cubic RbAu(110)/orthorhombic TiP2S6(100) interface
functional: ML-r2SCAN+rVV10
interfacial dipole: -1.96 eV

RaCo2O4 (space group I41/a)
functional: ML-HSE
estimated SOC-corrected band gap: 2.65 eV

Ag3Ca2Ru4Zn2 (space group P-3m1)
functional: ML-r²SCAN
smallest eigenvalue of the unscreened plasma frequency tensor: 1.88 eV

Hf3GeO8 (space group Immm), T = 300 K
functional: ML-r²SCAN
four-phonon share of heat-carrying phonon scattering in per cent: 5.34

SrLa2S2F4 (space group I4/mmm)
functional: ML-r2SCAN shifted to the HSE06 gap
ideal PCE at 0.5 μm absorber thickness (direct transitions only): 1.7 %

Rb4AgBr5 (space group I4), T = 300 K
functional: ML-r2SCAN+rVV10
median speed of heat-carrying phonons: 1.31 km/s

Y5B2 (space group Fmmm)
functional: ML-r²SCAN
unscreened intraband plasma energy: 1.74 eV

Nb2RhPd (space group P4/mmm)
functional: ML-r²SCAN
absorption cross section per unit volume of a small sphere in water from 700 to 1350 nm: 3.46 μm²/μm³

La2AgPd3Ga2 (space group P3m1)
functional: ML-r²SCAN
maximum Drude plasma frequency: 5.01 eV

ZnGa4As4S (space group R3m)
functional: ML-HSE
estimated SOC-corrected band gap: 1.37 eV

Cs2O (space group Cmcm)
functional: ML-r2SCAN+rVV10
net spin moment: 0.000 μB/atom

Co2CuGe3 (space group Cmmm)
functional: ML-r²SCAN
g(EF): 0.372 per eV per atom